ML-HSE06 predicts that Sn_In in AgZnInTe3 (Cm, monoclinic) (remark: further charges may be stable) has a charge-state transition level (+1/0) referenced to the VBM of 0.72 eV. ML-r2SCAN predicts that the (122) face of VCrNi6 (Pmm2, orthorhombic) has an E_surf of 2.47 J/m2. ML-r2SCAN predicts that K2SbAsPO4F7 (P1) has a hole mass of 14.5 m_e. an ML model of a learned potential gives amorphous silicon yttrium oxynitride (Si0.58Y0.42O1.11N0.453) a mass per unit volume of 3.85 g cm⁻³. ML-r²SCAN+rVV10 gives CsInBiSb3 (Pnma, orthorhombic) a hole mass of 0.49 m_e. ML-r²SCAN+rVV10 predicts that the MgB9N(0001)/MoSe2(0001) interface (remark: this method failed a lab check) has a work per unit area to separate the interface into two free surfaces of 0.52 J/m2. ML-r2SCAN gives the (33-1) face of Ga3Se2O (Cc, monoclinic) an E_surf of 0.39 J/m2. ML-r²SCANh gives Ba7W4O19 (C2/m, monoclinic) (remark: without LO-TO splitting) an ω_max(Γ) of 891 cm^-1.